K3YNp2S6 (C2/m) / ML-DFT-r2SCAN / mean linear CTE at 300 K 15 10⁻⁶/K